Estimates for ideal, clean interfaces

Crystal, Theory, Remark, Work of separation [J/m²]
Pm-3m SrHg(100) on F-43m GaAs(100), surrogate r²SCAN+rVV10, this method failed a lab check: work of separation, 2.3
SrHg (110) (Pm-3m) grown on Ba3MgNb2O9 (10-12) (P-3m1), surrogate r²SCAN+rVV10, this method failed a lab check: work of separation, 1.3
F-43m BeS(100) on Aea2 Si2CN4(100), surrogate r²SCAN+rVV10, -, 1.6
Nb5Se4 (110) (I4/m) grown on Fe (111) (Im-3m), surrogate r²SCAN+rVV10, -, 2.1
Pm-3m YAg(110) on Cc Cu2GeS3(010), surrogate r²SCAN+rVV10, this method failed a lab check: work of separation, 2.4
Pd7Se2 (10-1) (P21/c) grown on CsHgF3 (100) (Pm-3m), surrogate r²SCAN+rVV10, this method failed a lab check: work of separation, 1.3
Fm-3m ZrB12(100) on I4/mcm Hf2Si(101), surrogate r²SCAN+rVV10, -, 4.3
Sc(0001) on YF3(111) (β-YF3 structure), surrogate r²SCAN+rVV10, this method failed a lab check: a work of adhesion's change between two substrates, 1.2